Estimates, from a fitted model

ML-estimated E_g [electronvolts]
magnesium nickel molybdenum oxide (Mg2NiMoO6): 2.26
bismuth barium zinc selenide (Bi4Ba6.99Zn0.01Se13): 1.08
K3Sm3In2Ir6O21: 0.34
barium indium phosphide (Ba3In2P4): 1.34
cesium zinc indium selenide (CsZn4In5Se12): 2.03
Zr0.84Nb1.16N3.03O0.12: 1.56
Cs3Bi1.18Sb0.82Br9: 2.40
K2AgLa0.92Ru0.08Br6: 2.76